These calculated values have been blurred a little, so none is exact

Calculations on a nearest-neighbor pair of N at an O site and Mg on the Hf site in polar orthorhombic HfO2 with approximate HSE06 (remark: the host may rearrange around Mg_Hf–N_O(0)) yield a binding energy (positive if they attract) (Mg_Hf(-2) + N_O(+2) → Mg_Hf–N_O(0)) of 2.01 eV.
With approximate HSE06, we obtain for substitutional Ta on the Zr sublattice paired with interstitial H in monoclinic ZrO2 a binding energy (positive if they attract) (Ta_Zr(+1) + H_i(-1) → Ta_Zr–H_i(0)) of 0.48 eV.
Calculations on a complex of substitutional nitrogen on the carbon sublattice and nitrogen substituting for carbon in 3C-SiC (space group F-43m) with approximate HSE06 yield a complex binding energy with E_F at the valence band's top of -0.78 eV.
With approximate HSE06, we obtain for the Li_Zn-H_i complex in wurtzite ZnO (remark: Li_Zn probably holds its hole too weakly here) a binding energy (positive if they attract) (Li_Zn(-1) + H_i(+1) → Li_Zn–H_i(0)) of 1.17 eV.